Machine-learning estimates, not calculations

Task: estimate the surrogate r²SCAN+rVV10 result for AlB2-type YSi2 (11-20)/Re (0001).
Answer: work of interfacial separation 3.4 J m⁻²

Q: What does surrogate r²SCAN+rVV10 give for CuSe2 (001)/ZnSiN2 (120) (remark: this method failed a lab check: work of separation)?
A: The work of interfacial separation is 1.2 J m⁻².